Learned estimates of DFT results for possibly hypothetical materials

[ML-r²SCAN] ordered Sr0.5Ca1.5La3Sb3O14 in #2: high-frequency dielectric constant = 3.95
[ML-r²SCAN] CsCdBrCl2 in #127: r2SCAN electronic dielectric constant = 3.38